Approximate values from a learned model for materials that may not exist:

Calculations on migration of the barium interstitial in magnesium barium oxide (MgBa₂O₃) [R3̄m, no. 166] (ion charge: 2, path: the easiest) with ML-HSE06 on a learned potential's paths yield a migration barrier of 0.44 eV.

With ML-r2SCAN on a learned potential's paths, we obtain for N migration by the vacancy mechanism in Ca4GeN4 [P21/c] (charge: -3, path: the easiest) a migration barrier of 1.45 eV.

With ML-HSE06 on a learned potential's paths, we obtain for Sr migration by the interstitial mechanism in Sr4TeSe3 [P-43m] (charge: 2, path: the easiest) a migration barrier of 0.76 eV.

Calculations on Mn migration by the interstitial mechanism in Mn2FeO3 [P2] (charge: 2, path: the easiest) with ML-r2SCAN+U on a learned potential's paths yield a migration barrier of 0.90 eV.

Calculations on chlorine vacancy migration in thallium manganese chloride (TlMn₅Cl₁₁) [C2/m, no. 12] (ion charge: -1, path: the easiest) with ML-r2SCAN+rVV10 on a learned potential's paths yield a migration barrier of 0.54 eV.

Calculations on lithium vacancy migration in TaLi₂SbO₆ [R3, no. 146] (ion charge: 1, path: the easiest) with ML-r2SCAN on a learned potential's paths yield a migration barrier of 1.44 eV.

With ML-r2SCAN on a learned potential's paths, we obtain for N migration by the vacancy mechanism in OsTc3N2 [P63/mmc] (path: the easiest) a migration barrier of 2.67 eV.

Calculations on sulfur vacancy migration in copper rhodium sulfide (Cu₃Rh₃S₈) [R3̄m, no. 166] (path: the easiest) with ML-r2SCAN on a learned potential's paths yield a migration barrier of 1.04 eV.

Calculations on migration of the silver interstitial in silver gadolinium tungsten oxide (AgGdW₂O₈) [C2/m, no. 12] (ion charge: 1, path: the easiest) with ML-HSE06 on a learned potential's paths yield a migration barrier of 0.68 eV.

Calculations on silicon vacancy migration in Ba₇EuSi₁₄Ir₁₄ [I4/mmm, no. 139] (path: the easiest) with ML-r2SCAN on a learned potential's paths yield a migration barrier of 2.77 eV.

With ML-r2SCAN on a learned potential's paths, we obtain for manganese vacancy migration in Mn-Fe-Bi compound Mn₂FeBi₃ [Pmmm, no. 47] (path: the easiest) a migration barrier of 0.81 eV.

Calculations on migration of the tin interstitial in Sn₃Sb₄O₁₄ [C2/c, no. 15] (ion charge: 2, path: the easiest) with ML-r2SCAN on a learned potential's paths yield a migration barrier of 1.34 eV.

With ML-HSE06 on a learned potential's paths, we obtain for Sc migration by the vacancy mechanism in Sc2Se3 [Pbcn] (charge: 3, path: the easiest) a migration barrier of 1.18 eV.

Calculations on migration of the boron interstitial in InBP₂ [P4̄m2, no. 115] (ion charge: 3, path: the easiest) with ML-r2SCAN on a learned potential's paths yield a migration barrier of 1.21 eV.

Calculations on Si migration by the vacancy mechanism in ZrSi2 [Cmcm] (path: the easiest) with ML-r2SCAN on a learned potential's paths yield a migration barrier of 0.32 eV.

Calculations on silicon vacancy migration in titanium bismuth silicide (Ti₄BiSi₇) [I2₁2₁2₁, no. 24] (path: the easiest) with ML-r2SCAN on a learned potential's paths yield a migration barrier of 0.45 eV.

Calculations on bismuth vacancy migration in Ba-Pd-Au-Bi compound Ba₂PdAuBi₂ [P6̄m2, no. 187] (path: the easiest) with ML-r2SCAN+rVV10 on a learned potential's paths yield a migration barrier of 1.19 eV.

With ML-r2SCAN+rVV10 on a learned potential's paths, we obtain for barium vacancy migration in Na₇Ba₁₆K₈FrS₂₄ [C2/c, no. 15] (ion charge: 1, path: the easiest) a migration barrier of 1.46 eV.

With ML-r2SCAN on a learned potential's paths, we obtain for migration of the platinum interstitial in platinum zinc arsenide (Pt₇ZnAs₂) [I4/mmm, no. 139] (path: the easiest) a migration barrier of 0.95 eV.

Calculations on In migration by the vacancy mechanism in InCoTeO6 [P312] (charge: 3, path: the easiest) with ML-r2SCAN+U on a learned potential's paths yield a migration barrier of 2.80 eV.

Calculations on migration of the germanium interstitial in PtGeSb [Pbca, no. 61] (path: the easiest) with ML-r2SCAN on a learned potential's paths yield a migration barrier of 0.62 eV.

Calculations on arsenic vacancy migration in gallium aluminum arsenide (GaAlAs₂) [P3m1, no. 156] (ion charge: -3, path: the easiest) with ML-HSE06 on a learned potential's paths yield a migration barrier of 1.84 eV.

Calculations on S migration by the vacancy mechanism in CdGa4As4S [R3m] (charge: -2, path: the easiest) with ML-HSE06 on a learned potential's paths yield a migration barrier of 1.90 eV.

With ML-HSE06 on a learned potential's paths, we obtain for In migration by the vacancy mechanism in In2SiO5 [I41/amd] (charge: 3, path: the easiest) a migration barrier of 1.62 eV.

Calculations on silver vacancy migration in AgZnLiGeTe₄ [I4̄, no. 82] (path: the easiest) with ML-r2SCAN+rVV10 on a learned potential's paths yield a migration barrier of 0.76 eV.

With ML-HSE06 on a learned potential's paths, we obtain for Fe migration by the vacancy mechanism in Fe2Ge3O8 [P43212] (charge: 3, path: the easiest) a migration barrier of 1.09 eV.

Calculations on oxygen vacancy migration in Cs₃SbO₄ [Pmmn, no. 59] (ion charge: -2, path: the easiest) with ML-r2SCAN on a learned potential's paths yield a migration barrier of 0.49 eV.

With ML-r2SCAN+rVV10 on a learned potential's paths, we obtain for thallium vacancy migration in thallium mercury chloride (TlHg₅Cl₁₁) [C2/m, no. 12] (ion charge: 1, path: the easiest) a migration barrier of 1.59 eV.

With ML-r2SCAN on a learned potential's paths, we obtain for oxygen vacancy migration in lutetium oxide (Lu₂O₃) [P3̄m1, no. 164] (ion charge: -2, path: the easiest) a migration barrier of 0.52 eV.

With ML-r2SCAN on a learned potential's paths, we obtain for migration of the strontium interstitial in Sr₃GeO₆ [Pbcn, no. 60] (ion charge: 3, path: the easiest) a migration barrier of 0.43 eV.

Calculations on migration of the magnesium interstitial in Mg₄Cs₃SiAs₃P₂ [P4mm, no. 99] (ion charge: 2, path: the easiest) with ML-r2SCAN on a learned potential's paths yield a migration barrier of 0.56 eV.

With ML-r2SCAN on a learned potential's paths, we obtain for chromium vacancy migration in tantalum chromium silicide (TaCrSi) [Pm3̄n, no. 223] (path: the easiest) a migration barrier of 2.05 eV.